tin zirconium silicon indium oxide glass (Zr/(Sn+Zr+Si+In) = 0.24, Si/(Sn+Zr+Si+In) = 0.2, In/(Sn+Zr+Si+In) = 0.18)
functional: ML-r2SCAN with HSE06's shift
remark: a learned potential made the glass; this method failed a lab check
predicted Tauc band gap: 3.61 eV

amorphous Si78B8La8Al6 oxynitride with 38% N
functional: ML-r2SCAN with HSE06's shift
remark: a learned potential made the glass; this method failed a lab check
predicted Tauc band gap: 5.22 eV

tin magnesium aluminum oxide glass (Mg/(Sn+Mg+Al) = 0.39, Al/(Sn+Mg+Al) = 0.05)
functional: ML-r2SCAN with HSE06's shift
remark: a learned potential made the glass; this method failed a lab check
predicted Tauc band gap: 2.85 eV

amorphous Si59Au28Al13 oxynitride with 20% N
functional: ML-r2SCAN with HSE06's shift
remark: a learned potential made the glass; this method failed a lab check
predicted Tauc band gap: 3.95 eV

Ge–As–Se glass (28 at.% Ge, 43 at.% As and 29 at.% Se)
functional: ML-r2SCAN with HSE06's shift
remark: a learned potential made the glass; this method failed a lab check
predicted Tauc band gap: 0.91 eV

Ga–Ge glass (52 at.% Ga and 48 at.% Ge)
functional: ML-r2SCAN with HSE06's shift
remark: a learned potential made the glass; this method failed a lab check
predicted Tauc band gap: 0.67 eV

boron silicon oxide glass (Si/(B+Si) = 0.28)
functional: ML-r2SCAN with HSE06's shift
remark: a learned potential made the glass; this method failed a lab check
predicted Tauc band gap: 8.08 eV

amorphous Hf41Nb25La22Al12 oxide
functional: ML-r2SCAN with HSE06's shift
remark: a learned potential made the glass; this method failed a lab check
predicted Tauc band gap: 4.56 eV

titanium lanthanum indium oxide glass (La/(Ti+La+In) = 0.14, In/(Ti+La+In) = 0.02)
functional: ML-r2SCAN with HSE06's shift
remark: a learned potential made the glass; this method failed a lab check
predicted Tauc band gap: 4.10 eV

Ge–Sb–Te–S glass (20 at.% Ge, 20 at.% Sb, 48 at.% Te and 12 at.% S)
functional: ML-r2SCAN with HSE06's shift
remark: a learned potential made the glass; this method failed a lab check
predicted Tauc band gap: 0.69 eV

silicon boron yttrium oxide glass (B/(Si+B+Y) = 0.12, Y/(Si+B+Y) = 0.03)
functional: ML-r2SCAN with HSE06's shift
remark: a learned potential made the glass; this method failed a lab check
predicted Tauc band gap: 7.46 eV

hafnium titanium barium oxide glass (Ti/(Hf+Ti+Ba) = 0.12, Ba/(Hf+Ti+Ba) = 0.11)
functional: ML-r2SCAN with HSE06's shift
remark: a learned potential made the glass; this method failed a lab check
predicted Tauc band gap: 4.51 eV